{"compound": "Hg₂S", "space_group": "Imm2, no. 44", "method": "ML-r2SCAN+rVV10", "formation energy per atom [eV/atom]": -0.08}
{"compound": "Ba₂SnTe₅", "space_group": "Cm, no. 8", "method": "ML-r2SCAN+rVV10", "formation energy per atom [eV/atom]": -1.09}
{"compound": "orthorhombic praseodymium scandium oxide", "method": "ML-r2SCAN+rVV10", "formation energy per atom [eV/atom]": -3.86}
{"compound": "Ba₂AuGaN", "space_group": "P2₁/m, no. 11", "method": "ML-r2SCAN+rVV10", "formation energy per atom [eV/atom]": -0.69}
{"compound": "Hf2Tl2N", "space_group": "P63/mmc", "method": "ML-r2SCAN meta-GGA", "formation energy per atom [eV/atom]": -0.75}
{"compound": "C₁₂H₁₆O₂", "space_group": "P2₁/c, no. 14", "method": "ML-r2SCAN+rVV10", "formation energy per atom [eV/atom]": -0.18}
{"compound": "LiSr₂Mg₂ScN₄", "space_group": "P2₁/m, no. 11", "method": "ML-r2SCAN meta-GGA", "formation energy per atom [eV/atom]": -1.04}
{"compound": "Rb₅I₂Br₃", "space_group": "C2/m, no. 12", "method": "ML-r2SCAN+rVV10", "formation energy per atom [eV/atom]": -1.86}
{"compound": "Ta₆V₃Co₃C₂", "space_group": "Imm2, no. 44", "method": "ML-r2SCAN meta-GGA", "formation energy per atom [eV/atom]": -0.36}
{"compound": "BaFeMnO4", "space_group": "P63/mmc", "method": "ML-r2SCAN+U", "formation energy per atom [eV/atom]": -2.26}
{"compound": "SrCd3O4", "space_group": "R-3c", "method": "ML-HSE06 hybrid DFT", "formation energy per atom [eV/atom]": -1.45}
{"compound": "Cs₂CuTl₂In₄", "space_group": "I4/mmm, no. 139", "method": "ML-GGA-PBEsol", "formation energy per atom [eV/atom]": -0.10}
{"compound": "HfSc₂Nb₃C₁₈N", "space_group": "Amm2, no. 38", "method": "ML-r2SCAN+D4", "formation energy per atom [eV/atom]": -0.27}
{"compound": "Ca₃Gd₄NbO₁₀", "space_group": "P1̄, no. 2", "method": "ML-r2SCAN+U", "formation energy per atom [eV/atom]": -3.36}
{"compound": "Pd₃Cu₂Al", "space_group": "P31m, no. 157", "method": "ML-r2SCAN meta-GGA", "formation energy per atom [eV/atom]": -0.45}
{"compound": "CaMg₂Ga", "space_group": "Cmcm, no. 63", "method": "ML-r2SCAN meta-GGA", "formation energy per atom [eV/atom]": -0.28}
{"compound": "BaMg₄Ti₈PbO₂₂", "space_group": "P1, no. 1", "method": "ML-r2SCAN meta-GGA", "formation energy per atom [eV/atom]": -3.15}
{"compound": "ReTcS₂O₂", "space_group": "P4mm, no. 99", "method": "ML-r2SCAN+rVV10", "formation energy per atom [eV/atom]": -1.16}
{"compound": "BaAu₂GaAl", "space_group": "P4/nmm, no. 129", "method": "ML-r2SCAN meta-GGA", "formation energy per atom [eV/atom]": -0.64}
{"compound": "La₃Sn₃Se₂", "space_group": "P2/m, no. 10", "method": "ML-r2SCAN+rVV10", "formation energy per atom [eV/atom]": -1.45}
{"compound": "CrBON", "space_group": "Pmc2₁, no. 26", "method": "ML-r2SCAN meta-GGA", "formation energy per atom [eV/atom]": -1.35}
{"compound": "K₃Sr₂Eu₄Cd₆Sb₉", "space_group": "P4mm, no. 99", "method": "ML-r2SCAN+rVV10", "formation energy per atom [eV/atom]": -0.84}
{"compound": "Ta9Nb2", "space_group": "C2/m", "method": "ML-r2SCAN meta-GGA", "formation energy per atom [eV/atom]": 0.02}
{"compound": "HfZrC", "space_group": "Imma, no. 74", "method": "ML-r2SCAN meta-GGA", "formation energy per atom [eV/atom]": -0.75}